These calculated values have been blurred a little, so none is exact.

The unrelaxed work of adhesion for a-ZrO2 with a MoTl overlayer (remark: a learned potential made the glass), according to approximate r2SCAN, is about 0.4 J/m2.
The unrelaxed work of adhesion for a-HfO2 with a Ga3Si overlayer (remark: a learned potential made the glass), according to approximate r2SCAN, is 0.9 J/m2.
Result for crystalline Zr3Hf on amorphous HfO2 with 4.5 O/nm² between them (remark: a learned potential made the glass), approximate r2SCAN level, unrelaxed work of adhesion: about 4.3 J/m2.
Result for a-ZrO2 with a largely disordered Cd3Ir overlayer, with 4.5 O/nm² at the interface (remark: a learned potential made the glass), approximate r2SCAN level, unrelaxed work of adhesion: about 3.33 J/m2.
Estimated rigid work of separation for the WSi2 (110)–1L-GeS interface (remark: the sheet didn't stay whole) (approximate r2SCAN+rVV10): 1.45 J/m2.
For the NbS2–1L-phosphorene interface, we find the approximate r2SCAN+rVV10 rigid work of separation to be 0.00 J/m2.
Result for a-Al2O3 with a largely disordered Pt3La overlayer, with 4.5 O/nm² at the interface (remark: a learned potential made the glass), approximate r2SCAN level, unrelaxed work of adhesion: 2.32 J/m2.
At the approximate r2SCAN+rVV10 level, the rigid work of separation for monolayer SnO on 1T-TaSe2 is 0.31 J/m2.
If approximate r2SCAN is used for crystalline MoAlN2 on amorphous ZrO2 with 2 O/nm² between them (remark: a learned potential made the glass), the resulting unrelaxed work of adhesion is about 3.69 J/m2.
Approximate r2SCAN | a-Al2O3 with a Ba3Ir overlayer (remark: a learned potential made the glass) | unrelaxed work of adhesion | about 1.87 J/m2
If you need the unrelaxed work of adhesion for a-ZrO2 with a CdTa overlayer (remark: a learned potential made the glass), approximate r2SCAN gives about 1.23 J/m2.
The approximate r2SCAN+rVV10 value of the rigid work of separation for monolayer MoTe2 on WSi2(110) is 1.26 J/m2.
The approximate r2SCAN+rVV10 functional places the rigid work of separation for the W (110)–1L-SnS interface (remark: the sheet didn't stay whole) at 4.44 J/m2.
Approximate r2SCAN+rVV10 rigid work of separation for the Pd (110)–1L-h-BN interface: about 0.81 J/m2.
The unrelaxed work of adhesion obtained with approximate r2SCAN for a-Al2O3 with a Ti3Tc overlayer (remark: a learned potential made the glass) is 4.19 J/m2.
We report the approximate r2SCAN unrelaxed work of adhesion for Nb3Zr on amorphous Al2O3 (remark: a learned potential made the glass) as 3.66 J/m2.
Within approximate r2SCAN+rVV10, the rigid work of separation for the Nb (110)–1L-BiOI interface (remark: the sheet didn't stay whole) comes to about 1.0 J/m2.
